Estimated by a model fitted to DFT

ML-estimated r2SCAN+rVV10 predicts that PbTi3O7(100) [P21/m] on top of K2Se3(100) [Cmc21] has a work of separation of 0.57 J/m². ML-estimated r2SCAN+rVV10 gives NdPO4(010) [P21/c] on top of GaSe(0001) [P63/mmc] a work of separation of 0.23 J/m². ML-estimated r2SCAN+rVV10 predicts that NbTe2(20-1) [C2/m] on top of ZnPtF6(01-12) [R-3] (remark: this method failed a lab check: work of separation) has a work of separation of 0.35 J/m². ML-estimated r2SCAN+rVV10 predicts that Cd(0001) in contact with TiC(110) (rock salt structure) (remark: this method has passed no lab check, and failed one on pairs that react) has a work of separation of 2.13 J/m². ML-estimated r2SCAN+rVV10 predicts that P63mc AlN(11-20) on P3121 AlPO4(10-10) has a work of separation of 1.25 J/m². ML-estimated r2SCAN+rVV10 gives YPd3(111) [Pm-3m] on top of Mg3NF3(100) [Pm-3m] (remark: this method failed a lab check: work of separation) a work of separation of 1.25 J/m². ML-estimated r2SCAN+rVV10 predicts that I4/mcm Nb5Si3(100) on Fm-3m RbBr(100) (remark: this method failed a lab check: work of separation) has a work of separation of 0.65 J/m². ML-estimated r2SCAN+rVV10 gives Lu(10-10) [P63/mmc] on top of Ca4Sb2O(001) [I4/mmm] (remark: this method failed a lab check: work of separation) a work of separation of 1.18 J/m². ML-estimated r2SCAN+rVV10 predicts that CuZn(110) in contact with MgGa2O4(001) (spinel structure) (remark: this method failed a lab check: a work of adhesion's change between two substrates) has a work of separation of 0.65 J/m². ML-estimated r2SCAN+rVV10 predicts that MoTe2(001) [P21/m] on top of V3Si(100) [Pm-3n] has a work of separation of 1.58 J/m². ML-estimated r2SCAN+rVV10 gives HfB12(110) [Fm-3m] on top of CuAlS2(110) [I-42d] (remark: this method failed a lab check: work of separation) a work of separation of 2.08 J/m². ML-estimated r2SCAN+rVV10 gives Pb(100) [Fm-3m] on top of NaMgAs(001) [P4/nmm] (remark: this method failed a lab check: work of separation) a work of separation of 0.45 J/m². ML-estimated r2SCAN+rVV10 predicts that YZn(110) [Pm-3m] on top of CoPt(101) [P4/mmm] has a work of separation of 3.7 J/m². ML-estimated r2SCAN+rVV10 gives R3m KNO3(11-20) on Cmc21 SrBi2Ta2O9(100) a work of separation of 0.6 J/m². ML-estimated r2SCAN+rVV10 predicts that ZrO2(110) [Fm-3m] on top of InOF(101) [Fddd] has a work of separation of 1.74 J/m². ML-estimated r2SCAN+rVV10 gives Pt(100) [Fm-3m] on top of Mo5Ge3(110) [I4/mcm] a work of separation of 4.81 J/m².